Predictions of a model fitted to DFT for materials that may not exist (not simulated directly):

Calculations on amorphous SnO2–HfO2 (55 mol% SnO2, 45 mol% HfO2) with ML-r2SCAN (remark: a learned potential made the glass) yield a static dielectric constant ε0 of 16.2.

With ML-r2SCAN, we obtain for amorphous (ZnO)0.62(SiO2)0.3(HfO2)0.08 (remark: a learned potential made the glass) a static dielectric constant ε0 of 10.2.

Calculations on amorphous Y95Si5 oxide with ML-r2SCAN (remark: a learned potential made the glass) yield a static dielectric constant ε0 of 17.8.

Calculations on amorphous In38Ga28Hf19Zn15 oxide with ML-r2SCAN (remark: a learned potential made the glass) yield a static dielectric constant ε0 of 15.3.

With ML-r2SCAN, we obtain for amorphous La6P14Se80 (at.%) (remark: a learned potential made the glass) a static dielectric constant ε0 of 11.3.

With ML-r2SCAN, we obtain for amorphous Ga52In28Mg13Sn7 oxide (remark: a learned potential made the glass) a static dielectric constant ε0 of 13.0.

Calculations on amorphous (Al2O3)0.31(B2O3)0.24(SiO2)0.295(TiO2)0.155 with ML-r2SCAN (remark: a learned potential made the glass) yield a static dielectric constant ε0 of 6.21.

With ML-r2SCAN, we obtain for amorphous Ti40Ta38Si22 oxide (remark: a learned potential made the glass) a static dielectric constant ε0 of 15.8.

With ML-r2SCAN, we obtain for amorphous Sc2O3–Al2O3 (91 mol% Sc2O3, 9 mol% Al2O3) (remark: a learned potential made the glass) a static dielectric constant ε0 of 19.1.

Calculations on amorphous Hf33Al31Zr25La11 oxynitride with 9% N with ML-r2SCAN (remark: a learned potential made the glass) yield a static dielectric constant ε0 of 18.7.

With ML-r2SCAN, we obtain for amorphous (La2O3)0.527(SiO2)0.244(HfO2)0.122(BaO)0.107 (remark: a learned potential made the glass) a static dielectric constant ε0 of 21.3.

Calculations on amorphous As45Se25S30 (at.%) with ML-r2SCAN (remark: a learned potential made the glass) yield a static dielectric constant ε0 of 10.0.

With ML-r2SCAN, we obtain for amorphous In55Ga20Ag16Ge9 oxide (remark: a learned potential made the glass) a static dielectric constant ε0 of 14.9.

Calculations on amorphous Si64C21N15 (ρ = 2.970 g/cm³) with ML-r2SCAN (remark: a learned potential made the glass) yield a static dielectric constant ε0 of 16.0.

Calculations on amorphous Si47N17O8H28 (at.%, ρ = 2.348 g/cm³) with ML-r2SCAN (remark: a learned potential made the glass) yield a static dielectric constant ε0 of 9.5.

Calculations on amorphous Si45N26H15C14 (ρ = 2.765 g/cm³) with ML-r2SCAN (remark: a learned potential made the glass) yield a static dielectric constant ε0 of 10.4.

With ML-r2SCAN, we obtain for amorphous (Ta2O5)0.802(BaO)0.198 (remark: a learned potential made the glass) a static dielectric constant ε0 of 18.6.

Calculations on amorphous Si57Ba43 oxide with ML-r2SCAN (remark: a learned potential made the glass) yield a static dielectric constant ε0 of 9.7.

With ML-r2SCAN, we obtain for amorphous (Ta2O5)0.752(Ga2O3)0.083(ZrO2)0.165 (remark: a learned potential made the glass) a static dielectric constant ε0 of 18.0.

With ML-r2SCAN, we obtain for amorphous Hf37Se34Zr29 oxide (remark: a learned potential made the glass) a static dielectric constant ε0 of 15.0.

Calculations on amorphous Zn45Sn30Ga16La9 oxide with ML-r2SCAN (remark: a learned potential made the glass) yield a static dielectric constant ε0 of 15.0.

Calculations on amorphous Ti55Ba37Zr8 oxynitride with 14% N with ML-r2SCAN (remark: a learned potential made the glass) yield a static dielectric constant ε0 of 18.6.

With ML-r2SCAN, we obtain for amorphous (HfO2)0.494(SiO2)0.382(Nb2O5)0.124 (remark: a learned potential made the glass) a static dielectric constant ε0 of 12.0.

Calculations on amorphous Ge34Sb23Te24Se19 (at.%) with ML-r2SCAN (remark: a learned potential made the glass) yield a static dielectric constant ε0 of 31.4.

Calculations on amorphous (ZrO2)0.41(HfO2)0.41(MgO)0.18 with ML-r2SCAN (remark: a learned potential made the glass) yield a static dielectric constant ε0 of 20.3.

Calculations on amorphous Zn60Zr26Ga14 oxide with ML-r2SCAN (remark: a learned potential made the glass) yield a static dielectric constant ε0 of 16.1.

With ML-r2SCAN, we obtain for amorphous Ge16Se70S14 (at.%) (remark: a learned potential made the glass) a static dielectric constant ε0 of 7.17.

With ML-r2SCAN, we obtain for amorphous (Al2O3)0.691(Lu2O3)0.127(SiO2)0.127(ZrO2)0.055 (remark: a learned potential made the glass) a static dielectric constant ε0 of 9.4.

With ML-r2SCAN, we obtain for amorphous ZrO2–SiO2–HfO2 (59 mol% ZrO2, 25 mol% SiO2, 16 mol% HfO2) (remark: a learned potential made the glass) a static dielectric constant ε0 of 16.5.

With ML-r2SCAN, we obtain for amorphous Si0.97Ca0.03O1.83N0.1 (remark: a learned potential made the glass) a static dielectric constant ε0 of 4.32.

Calculations on amorphous In77Al15Zr8 oxynitride with 25% N with ML-r2SCAN (remark: a learned potential made the glass) yield a static dielectric constant ε0 of 18.0.

With ML-r2SCAN, we obtain for amorphous (HfO2)0.45(PbO)0.38(SiO2)0.17 (remark: a learned potential made the glass) a static dielectric constant ε0 of 17.4.